Estimates, from a fitted model

LiTbTe2O8 has an ML-estimated linear thermal expansion coefficient of 17.9 10⁻⁶ K⁻¹.